Approximate values from a learned model for possibly hypothetical materials (not simulated directly):

With ML-r2SCAN+rVV10 and r2SCAN, we obtain for ZnHgSe$_2$ (Pmn2$_1$, No. 31) a largest longitudinal g of 42 mV m/N.
Calculations on Sn$_2$Sr$_3$O$_7$ (Cmc2$_1$, No. 36) with ML-r²SCAN yield a largest longitudinal g of 18 mV m/N.
With ML-r²SCAN, we obtain for ZrMgTeO$_6$ (P312, No. 149) a largest longitudinal g of 12 mV m/N.
With ML-r²SCAN, we obtain for SnGeSi2 (I-42d) a largest longitudinal g of 0 mV m/N.
With ML-r²SCAN, we obtain for Zn$_2$GeSiP$_4$ (I-4, No. 82) a largest longitudinal g of 5 mV m/N.
With ML-r²SCAN, we obtain for Ga$_3$InN$_4$ (Cm, No. 8) a largest longitudinal g of 34 mV m/N.
With ML-PBEsol+U, we obtain for GaCr$_2$SF$_9$ (Fdd2, No. 43) a largest longitudinal g of 116 mV m/N.
With ML-r²SCAN, we obtain for SnPtO$_3$ (R3c, No. 161) a largest longitudinal g of 44 mV m/N.
With ML-r2SCAN+U and HSE06, we obtain for Co$_2$Cs$_3$F$_7$ (C2, No. 5) a largest longitudinal g of 17 mV m/N.
With ML-r2SCAN+rVV10 and r2SCAN, we obtain for GaIn$_2$As$_3$ (I-4m2, No. 119) a largest longitudinal g of 9 mV m/N.
Calculations on SnRbClO$_6$ (P6$_3$22, No. 182) with ML-r²SCAN yield a largest longitudinal g of 6 mV m/N.
Calculations on Si$_3$P$_4$ (P-43m, No. 215) with ML-r²SCAN yield a largest longitudinal g of 14 mV m/N.